Estimates for ideal, clean interfaces

formula & method & work of separation [J/m²] \\
\hline
rhombohedral B$_{6}$As(0001)/hexagonal GaN(0001)B interface & ML-r²SCAN+rVV10 & 4.16 \\